Neural-network predictions for materials that may not exist (not first-principles results)

Pr2 S5 Sn1 (Pbam, #55) by ML-r2SCAN → hole mass 0.80 m_e
potassium fluoride (KF) (P6₃/m, #176) by ML-r2SCAN → hole mass 8.0 m_e
(NH4)2NaRh(NO2)6 (Fm-3) by ML-r2SCAN → hole mass 8.8 m_e
Br4 Cs2 I2 Np1 (I4/mmm, #139) by ML-r2SCAN+rVV10 → hole mass 3.18 m_e
Sr8Ca18HgO27 (R-3m) by ML-r2SCAN → hole mass 2.73 m_e
Rb3 Se3 Ta1 (C2/m, #12) by ML-r2SCAN+rVV10 → hole mass 3.4 m_e
Bi3 K1 La1 Na3 O12 (C2/m, #12) by ML-r2SCAN+rVV10 → hole mass 4.7 m_e
C2 Hf1 Li10 O10 (Pm, #6) by ML-r2SCAN → hole mass 6.0 m_e
LaCo2AlO5 (P63/mmc) by ML-r2SCAN+U → hole mass 4.4 m_e
Cl6 K2 Li1 U1 (Fm-3m, #225) by ML-r2SCAN+U+rVV10 → hole mass 12.7 m_e
C13H10N2O4 (P21/c) by ML-r2SCAN+rVV10 → hole mass 8.1 m_e
Mo1 Rb1 S3 Se1 Ta1 (Pmm2, #25) by ML-r2SCAN+rVV10 → hole mass 0.92 m_e